HgSe (mercury selenide) (P3_221, No. 154), Ag replacing Se, at the defect's most favorable μ limit
functional: ML-r2SCAN+rVV10 with HSE06 band edges
remark: further charges may be stable
formation energy with Fermi level at valence band top (charge 0): 1.24 eV